Surrogate-model predictions

interface between Hf(0001) and SnO2(101); ML-predicted r²SCAN+rVV10 (remark: this method failed a lab check: a work of adhesion's change between two substrates); interfacial cleavage energy 6.2 J m-2
film of KYS2(0001) [R-3m] on AlNbO4(001) [C2/m]; ML-predicted r²SCAN+rVV10; work of separation (WoS) 0.3 J m-2
I4/m Ta4N5(001) on F-43m BAs(100); ML-predicted r²SCAN+rVV10 (remark: this method failed a lab check: work of separation); work of separation (WoS) 2.5 J m-2
film of Hf3Al3C5(0001) [P63/mmc] on Cs2P3(001) [Fmmm]; ML-predicted r²SCAN+rVV10 (remark: this method failed a lab check: work of separation); work of separation (WoS) 0.3 J m-2
film of Cu2CdSnS4(001) [I-42m] on Si(110) [Fd-3m]; ML-predicted r²SCAN+rVV10; work of separation (WoS) 1.3 J m-2
film of Ru(0001) [P63/mmc] on TmTl(100) [Pm-3m]; ML-predicted r²SCAN+rVV10; work of separation (WoS) 3.8 J m-2
film of Sn(101) [I41/amd] on TaAs2(10-1) [C2/m]; ML-predicted r²SCAN+rVV10; work of separation (WoS) 1.1 J m-2
film of Ru(0001) [P63/mmc] on TaSi2(10-10) [P6422]; ML-predicted r²SCAN+rVV10; work of separation (WoS) 4.2 J m-2